TaNi2Ga/ZnO (10-10) | ML-r2SCAN with HSE06 band edges (remark: this method failed a lab check) | electron barrier: -0.16 eV
SrAcGaTiO6 in F-43m, cubic | ML-r2SCAN, quasi-harmonic to first order | mean linear thermal expansion at 300 K by r2SCAN: 9.5 10⁻⁶/K
Ga (010)/Sr-terminated SrHfO3 (010) | ML-r2SCAN+rVV10 with HSE06 band edges | electron barrier: 2.04 eV
AgMgInS3 in Cm, monoclinic | ML-r²SCAN | static permittivity: 8.2